Machine-learning estimates for materials that may not exist

compound  symmetry  theory  valence band maximum below the vacuum level [eV]
Na3LaAc2S6 (2-11)  #1  ML-r2SCAN+rVV10  4.98